Estimates for ideal, clean interfaces

According to estimated r2SCAN+rVV10, Pnma GeS(100) on Pnma Cs2S(001) has an ideal work of separation of 0.5 J m-2.
According to estimated r2SCAN+rVV10, tetragonal SnO(001) on a rhombohedral LaAlO$_3$(01$\bar{1}$2) substrate has an ideal work of separation of 0.6 J m-2.
According to estimated r2SCAN+rVV10, P6/mmm NbAu2(10-10) on Fm-3m Mg2Ge(110) (remark: this method failed a lab check: work of separation) has an ideal work of separation of 2.8 J m-2.
At the estimated r2SCAN+rVV10 level, cubic GaSb(110) on a rhombohedral KPrS$_2$(10$\bar{1}$4) substrate shows an ideal work of separation of 0.4 J m-2.